Approximate values from a learned model for real and hypothetical materials (not simulated directly):

ML-r2SCAN run on Ag7Pt12Au (#166) finished: ratio of bulk modulus to shear modulus = 3.4
ML-r2SCAN run on Sc3TiAl8 (#160) finished: R at λ = 450 nm = 55 %